Values estimated by a neural network for materials that may not exist

ML-r2SCAN gives MgPt2Bi2 (C2/m) an unscreened Drude ħω_p of 4.48 eV.
ML-r2SCAN predicts that Y₆N₃Cl₅ (C2/m) has an unscreened Drude ħω_p of 2.46 eV.